Tl(10-10)/monolayer antimonene by ML-r2SCAN+rVV10 => unrelaxed work of separation 0.44 J/m²
(011) orthorhombic PdAuIn surface [Imma] by an ML model of the study of adsorption in HSE06 (starting from r2SCAN+rVV10's structures) => adsorption energy of O by HSE06 1.98 eV
monoclinic NbAg6Te4P3S3 [P21], 300 K by ML-r2SCAN+rVV10 => isotopically pure lattice thermal conductivity 0.44 W/(m K)
cubic BaMo4Se8 [F-43m], neutral Mo vacancy (VMo), Mo-rich chemical potentials by ML-DFT (r2SCAN) => defect formation energy 1.92 eV
rhombohedral Sc3Zn10N2 [R-3m] by ML-DFT (r2SCAN) => energy of formation -0.61 eV/atom
Mo2N(101) contact on K2PtCl6(111) by ML-r2SCAN+rVV10 with HSE06 band edges (remark: this method failed a lab check) => electron barrier 0.46 eV
CaAgPd2 [Cmcm], (101) surface by ML-DFT (r2SCAN) => work function 3.64 eV
tetragonal Cs2SnCl4 [P4/mmm] by ML-r2SCAN+rVV10 => estimated band gap 1.92 eV
amorphous In51Ge42As7 (at.%) by ML-r2SCAN with HSE06's shift (remark: a learned potential made the glass; this method failed a lab check) => estimated Tauc gap 0.32 eV
RbF(100)/PbBi2S4(001) heterointerface by ML-r2SCAN+rVV10 with HSE06 band edges => valence offset (film less substrate) -2.81 eV
triclinic KGa2Te6Cl9 [P1] by ML-DFT (r2SCAN) => electronic permittivity by r2SCAN 4.39
(331) rock-salt plutonium monophosphide surface by ML-DFT (r2SCAN) => surface energy 1.32 J/m2
rhombohedral Li4Mg3O5 [R-3m] by ML-DFT (r2SCAN) => bulk modulus 125 GPa
SrZnS2 [Pnma], (100) surface, from the bulk band edges by ML-r2SCAN+rVV10 => ionization energy 5.80 eV
amorphous Si47N41O4H8 (at.%, density 1.671 g/cm³) by ML-r2SCAN+rVV10 (remark: a learned potential made the glass) => Young's modulus 72 GPa
tetragonal Li8SrPt4 [I4/mmm], neutral Pt vacancy (VPt), Pt-rich chemical potentials by ML-DFT (r2SCAN) => defect formation energy 1.95 eV
tetragonal Li2CeCoO4 [I-42m] by ML-r2SCAN+U => hole mass 5.5 m_e
Rh7Al [C2/m] by ML-DFT (r2SCAN) => bulk modulus 261 GPa
Pt6ZnGa5 [Cmmm], (010) surface by an ML model of the study of adsorption in HSE06 (starting from r2SCAN's structures) => adsorption energy of CO by HSE06 -0.58 eV
CoAl(110) on AlF3(10−10) (rhombohedral trifluoride structure) by ML-r2SCAN+rVV10 (remark: this method failed a lab check) => work of separation 0.25 J/m²
In(101) on Li3PO4(110) (lithiophosphate structure) by ML-r2SCAN+rVV10 (remark: this method failed a lab check) => work of separation 0.31 J/m²
trigonal CaZn3Hg2Te6 [P3m1] by ML-r2SCAN+rVV10 (remark: without LO-TO splitting) => top optical phonon 231 cm-1
ScVPH2NO [P1] by ML-hybrid DFT (HSE06) => electronic permittivity 7.33
triclinic C16H11NOS2 [P-1] by ML-r2SCAN+rVV10 => mean electron mass 5.4 m_e